Crystal	Theory	Remark	Work of separation [J m⁻²]
N-terminated ε-Fe2N-structured Ta2N(−12−11) with a Pt(001) overlayer	ML-r²SCAN+rVV10	this method failed a lab check	4.56
X1 oxyorthosilicate-structured La2SiO5(−101) with a Rh(001) overlayer	ML-r²SCAN+rVV10	this method failed a lab check	1.38
Ta-terminated TaN(0001) (tungsten carbide type) with a La(111) overlayer	ML-r²SCAN+rVV10	this method failed a lab check	3.23
Rh(111) on Mo2C(101) (ζ-Fe2N structure)	ML-r²SCAN+rVV10	this method failed a lab check	4.47
Ni(111) on TiC(110) (rock salt structure)	ML-r²SCAN+rVV10	this method failed a lab check	4.81
bixbyite-structured Sc2O3(110) with a Rh(111) overlayer	ML-r²SCAN+rVV10	this method failed a lab check	1.52
Al(111) on W-ended WC(0001) (tungsten carbide structure)	ML-r²SCAN+rVV10	this method failed a lab check	4.00
C49-structured ZrSi2(001) with a CuPd(110) overlayer	ML-r²SCAN+rVV10	this method failed a lab check	3.65
α-MoB-structured WB(110) with a Hf(0001) overlayer	ML-r²SCAN+rVV10	this method failed a lab check	4.56
W-terminated tungsten carbide-structured WC(0001) with a CuPd(110) overlayer	ML-r²SCAN+rVV10	this method failed a lab check	4.67
MnP-structured NiGe(210) with an Au(111) overlayer	ML-r²SCAN+rVV10	this method failed a lab check	2.12
rock salt-structured ZrC(110) with a Hf(0001) overlayer	ML-r²SCAN+rVV10	this method failed a lab check	4.81